Estimated by a model fitted to DFT

- cubic SrHg(110)/trigonal MgCl₂(0001): ML-r2SCAN+rVV10 (remark: this method failed a lab check: work of separation) W_sep 0.3 J m⁻²
- A15 W(110)/cubic SrCl₂(110): ML-r2SCAN+rVV10 (remark: this method failed a lab check: work of separation) W_sep 1.2 J m⁻²
- cubic Sc₃InN(110)/D03 LaMg₃(111): ML-r2SCAN+rVV10 W_sep 2.1 J m⁻²
- cubic HfW₂(110)/rutile-type RuO₂(100): ML-r2SCAN+rVV10 W_sep 6.2 J m⁻²